Estimates for ideal, clean interfaces

Formula; Theory; Remark; Result
fcc Au(100)/delafossite PtCoO2(0001) interface; ML-predicted r2SCAN+rVV10; -; ideal work of separation (W_sep) 4.01 J m-2
cubic TiRu(100)/tetragonal CsN3(110) interface; ML-predicted r2SCAN+rVV10; this method failed a lab check: work of separation; ideal work of separation (W_sep) 0.58 J m-2
trigonal Ag2F(01-11)/orthorhombic AgCu2PS4(010) interface; ML-predicted r2SCAN+rVV10; this method failed a lab check: work of separation; ideal work of separation (W_sep) 0.74 J m-2
α-Al(110)/half-Heusler TaRuSb(100) interface; ML-predicted r2SCAN+rVV10; this method failed a lab check: work of separation; ideal work of separation (W_sep) 2.51 J m-2
orthorhombic NiSi(001)/orthorhombic Ru4Si3(010) interface; ML-predicted r2SCAN+rVV10; -; ideal work of separation (W_sep) 3.38 J m-2
trigonal TiSe2(0001)/tetragonal Cs2HgO2(110) interface; ML-predicted r2SCAN+rVV10; this method failed a lab check: work of separation; ideal work of separation (W_sep) 0.34 J m-2
face-centered cubic Ni(100)/cubic Fe4N(100) interface; ML-predicted r2SCAN+rVV10; -; ideal work of separation (W_sep) 5 J m-2
SnSe(100) [Pnma]/tetragonal MgF2(101) interface; ML-predicted r2SCAN+rVV10; -; ideal work of separation (W_sep) 0.29 J m-2
orthorhombic LaInO3(100)/α-Ge3N4(10-10) interface; ML-predicted r2SCAN+rVV10; -; ideal work of separation (W_sep) 2.13 J m-2
tetragonal ZrSiS(001)/rhombohedral Ba2NF(10-14) interface; ML-predicted r2SCAN+rVV10; this method failed a lab check: work of separation; ideal work of separation (W_sep) 0.77 J m-2
Ru-terminated RuSi(111)–Pb(001) interface; ML-predicted r2SCAN+rVV10; this method has passed no lab check, and failed one on pairs that react; separation work 2.01 J m-2
F-43m VFeSb(110) on Pnma LaScO3(100); ML-predicted r2SCAN+rVV10; -; ideal work of separation (W_sep) 2.15 J m-2
antiperovskite Ti3InN(100)/cubic CoSi(100) interface; ML-predicted r2SCAN+rVV10; -; ideal work of separation (W_sep) 4.05 J m-2
Pm-3m LuMg(110) on R-3c Ni3C(01-12); ML-predicted r2SCAN+rVV10; -; ideal work of separation (W_sep) 4.08 J m-2
fcc Cu(110)/hcp Lu(10-11) interface; ML-predicted r2SCAN+rVV10; -; ideal work of separation (W_sep) 3.46 J m-2
OsO2(110)–CuAu(101) interface; ML-predicted r2SCAN+rVV10; this method has passed no lab check, and failed one on pairs that react; separation work 1.59 J m-2